monoclinic Ba₂CuOP (P2) | ML-r²SCAN | static dielectric constant 20.2
monoclinic Cl₆Na₂RbSc (C2) | ML-r2SCAN+rVV10 | estimated band gap 4.63 eV
cubic CaGe₁₂Na₁₀ (I4̄3m) | ML-r²SCAN | static dielectric constant 16.7
monoclinic Cl₆Cs₃K₂Na (C2/m) | ML-r2SCAN+rVV10 | mean electron effective mass 0.44 m_e
La(110) [Fm3̄m] on an In₄Sn₃O₁₂(001) [P1̄] substrate, lattice match 2 | ML-r2SCAN+rVV10 with HSE06 band edges (remark: this method failed a lab check) | electron barrier -0.80 eV
monoclinic N₆Ru₂Sr₅ (C2/c) | ML-r²SCAN | bulk modulus 78 GPa
monoclinic rubidium indium pyrophosphate (P2₁/c) | ML-r²SCAN (remark: without LO-TO splitting) | highest zone-center phonon frequency 1238 cm-1
(HfO₂)₀.₄₇₉(ZrO₂)₀.₂₈₇(TiO₂)₀.₁₇(Al₂O₃)₀.₀₆₄ glass | ML-r²SCAN (remark: a learned potential made the glass) | static dielectric constant 20.4
amorphous Si79Fe11Co10 oxynitride with 25% N | ML-r²SCAN (remark: a learned potential made the glass) | static dielectric constant 6.07
monoclinic Ba₂MoS₆Y (P2₁/c) | ML-r2SCAN+U | mean electron effective mass 0.69 m_e
orthorhombic dinickel germanide (010) | ML-r²SCAN | adsorption energy of H2O by r2SCAN -0.44 eV
CuZn(110) on spinel-type ZnGa₂O₄(001) | ML-r2SCAN+rVV10 (remark: this method failed a lab check) | work of separation 1.07 J/m²
hexagonal CrGdK₃O₅ (P6/mmm) | ML-r²SCAN | formation energy -2.35 eV/atom
Sn(100) on Ni2Si(101) (Co2Si structure) | ML-r2SCAN+rVV10 (remark: this method failed a lab check) | work of separation 2.17 J/m²
Si₀.₆₅Ba₀.₂₇Ca₀.₀₈O₀.₆₆N₀.₆₆ glass | ML-r²SCAN (remark: a learned potential made the glass) | static dielectric constant 10.7
trigonal SeSi₃Te₂ (101̄2) (P3̄m1) | ML-r2SCAN+rVV10 | work function 4.10 eV
orthorhombic FeO₈SbSn₂ (Immm) | ML-r2SCAN+U+rVV10 | estimated band gap 2.11 eV
tetragonal LaSbSc (I4/mmm) | ML-r²SCAN | shear modulus 35.5 GPa
rhombohedral ClCu₂HIrSi₃U₄ (R3m) | ML-GGA-PBEsol | shear modulus 46.8 GPa
monoclinic Ga₂Mg₄N₈PSb (311̄) (Cc) | ML-r²SCAN | ionization energy 4.47 eV
orthorhombic cesium monoantimonide (100) (Ama2) | ML-r2SCAN+rVV10 | ionization energy 2.12 eV
CuTi2S4 (C2/m), (103) surface | ML-r²SCAN | work function 5.03 eV
bilayer Ti₃S₄ | ML-r2SCAN+rVV10 (remark: this method failed a lab check) | work of separation 0.376 J/m²
Ga₂AsP covered by In₂O₃ | ML-r2SCAN with hybrid band edges (remark: a learned potential made the glass; this method failed a lab check) | electron barrier -1.73 eV